| compound | symmetry | functional | result |
|---|---|---|---|
| Sr2Sb2Te5 | P212121 | ML-HSEsol | estimated energy band gap 1.03 eV |
| (100) tetragonal Sr3Cd12Ni6Ge2W3 surface | P4_2/mnm | ML-r2SCAN+rVV10 | work function φ 3.67 eV |